{"formula": "Cu2SiHg2TePbS6", "sg": "P-1", "case": "(011) surface", "xc": "ML-DFT (r2SCAN)", "predicted surface band gap [eV]": 0.9}